ML estimates (not first-principles results)

[ML-r²SCAN] Ag2 S2 Tl1 (I4/mmm, tetragonal): least unscreened plasma energy over polarisations = 1.80 eV
[ML-r²SCAN] Cu3 Pd1 Sb4 Sr2 (P-4m2, tetragonal): permittivity at 633 nm (ε1) = 1.7
[ML-r²SCAN] Zr4AlSnS2 (P-6m2): net moment = 0.000 μB/atom
[ML-r²SCAN] Ag2 In1 Sc8 (C2/m, monoclinic): interband ε2 (1.25 eV) = 30.1
[ML-r²SCAN+rVV10] S8 Sn3 Sr2 (C2/m, monoclinic): predicted gap slope with log volume = -1.57 eV
[ML-r²SCAN] NaAg2SbSe4 (I-42m): volume = 29.0 Å³/atom
[ML-r²SCAN+rVV10 with HSE06 band edges] C2/c Nb2O5(111) deposited on Pm-3m SrSnO3(100): conduction offset (film less substrate) = 0.37 eV
[ML-r²SCAN+rVV10] Cu2 Ga1 O7 Sm1 Sr2 (Ima2, orthorhombic): mean phonon frequency = 295 cm-1
[ML-r²SCAN+rVV10] HgIn4As4Te (R3m), neutral Te vacancy: change of the net moment by a vacancy = -0.002 μB
[ML-r²SCAN+rVV10 and r²SCAN] ordered ZrTe0.5S1.5 (P-3m1, trigonal): strongest infrared line = 162 cm-1
[ML-r²SCAN] Al1 H5 Mg1 (P2_1/c, monoclinic), at 300 K: four phonon percent of heat carrying phonons scattering = 6.9
[ML-r²SCAN+rVV10] Rh4 Sb4 Sr3 (Immm, orthorhombic): rms Fermi velocity = 3.89 ×10⁵ m/s
[ML-r²SCAN+rVV10 and r²SCAN] Be1 Cs2 Sn1 Te4 (I-4, tetragonal): largest longitudinal d = 4.2 pC/N
[ML-r²SCAN] ZrNi6Al (P4/mmm): log moment slope with log volume = 1.48
[ML-r²SCAN] La2Ag3In6 (R3m): interband ε2 (1 eV) = 41.2
[ML-r²SCAN] Fe4 Pt18 Sn1 Ti1 (P4/mmm, tetragonal): interband ε2 (0.75 eV) = 48.2
[ML-r²SCAN] Au3 Co2 Ti3 (P-62m, hexagonal): log moment slope with log volume = 5.38
[ML-r²SCAN+U] O5 Si1 Sr1 V1 (C2/c, monoclinic): largest spin moment within a sphere = 0.73 μB
[ML-r²SCAN] Hf4 P5 Tm1 Y2 (R-3m, rhombohedral): highest plasma frequency = 3.33 eV
[ML-r²SCAN] Sr2Cu3Si5 (Ibam): reflectance (650 nm) = 49.0 %
[ML-r²SCAN+rVV10] C10H14O2 (P21/c): distance to the next conduction band = 0.00 eV
[ML-r²SCAN] Rb5GaPb8 (R-3m): hole mass (in the ab plane) = 0.36 m_e
[ML-r²SCAN] Ta12Sn3Bi (Pmmm): reflectance (633 nm) = 55.8 %
[ML-r²SCAN] Ca3 Ga1 P4 Rb3 (P6_3mc, hexagonal): largest longitudinal g = 42 mV m/N